Machine-learning estimates, not calculations

SrHBr(001) grown on OsP2(101)
functional: ML-estimated r2SCAN+rVV10
W_sep: 0.45 J/m2

Cmcm YGe(111) on P42/mnm SnO2(100)
functional: ML-estimated r2SCAN+rVV10
remark: this method failed a lab check: work of separation
W_sep: 2.06 J/m2

Pm-3n Mo3Ga(100) on R-3c TeO3(01-12)
functional: ML-estimated r2SCAN+rVV10
remark: this method failed a lab check: work of separation
W_sep: 6.06 J/m2

SrO2(001) grown on Ba2NF(10-14)
functional: ML-estimated r2SCAN+rVV10
W_sep: 0.68 J/m2

LaCuO3(10-14) grown on Gd2Sn2O7(110)
functional: ML-estimated r2SCAN+rVV10
remark: this method failed a lab check: work of separation
W_sep: 1.06 J/m2

RbHoSe2(0001) grown on LaSeF(10-12)
functional: ML-estimated r2SCAN+rVV10
W_sep: 0.49 J/m2

SrNbO3(100) grown on AlP(110)
functional: ML-estimated r2SCAN+rVV10
remark: this method failed a lab check: work of separation
W_sep: 1.86 J/m2

P4/mmm NbRu(101) on Pnma ThSe2(100)
functional: ML-estimated r2SCAN+rVV10
remark: this method failed a lab check: work of separation
W_sep: 1.83 J/m2

Nb(100) grown on NdGa2(10-12)
functional: ML-estimated r2SCAN+rVV10
W_sep: 3.01 J/m2

ZrSi(001) grown on Nb3B4(001)
functional: ML-estimated r2SCAN+rVV10
W_sep: 3.36 J/m2

CoO(100) grown on CaHCl(001)
functional: ML-estimated r2SCAN+rVV10
W_sep: 0.42 J/m2

Ti(0001) grown on Li2S(111)
functional: ML-estimated r2SCAN+rVV10
remark: this method failed a lab check: work of separation
W_sep: 0.92 J/m2

Ti2O(0001) grown on BaZnOS(010)
functional: ML-estimated r2SCAN+rVV10
remark: this method failed a lab check: work of separation
W_sep: 1.52 J/m2

MnIr(110) grown on TaB2(0001)
functional: ML-estimated r2SCAN+rVV10
W_sep: 5.33 J/m2

NbGe2(10-10) grown on NbIr(101)
functional: ML-estimated r2SCAN+rVV10
W_sep: 3.55 J/m2

Sb2S3(101) grown on BaMoO4(112)
functional: ML-estimated r2SCAN+rVV10
W_sep: 0.35 J/m2